Machine-learning estimates, not calculations

Calculations on Ti substituting for Ga and Fe substituting for Ga side by side in β-Ga2O3 in C2/m with ML-HSE06 (remark: shallow levels aren't counted) yield a transition level above valence band (+1/0) of 3.28 eV.